Compound  Symmetry  Case  Functional  Remark  (1+/0) level relative to the valence band maximum [eV]
MgSeS4  Cmcm  S vacancy  ML-HSE06 hybrid DFT  further charges may be stable  0.23
Tl₂CuVSe₄  Pmn2₁  vanadium antisite on the Tl site  ML-DD-RSH-CAM  further charges may be stable  1.01
BaGaSb₃  Cc  Sb-site Cr (Cr_Sb)  ML-r2SCAN with HSE06 band edges  further charges may be stable  0.09
Li₂ThS₃  C2/m  Li self-interstitial (Liᵢ)  ML-r2SCAN+rVV10 with HSE06 band edges  further charges may be stable  3.06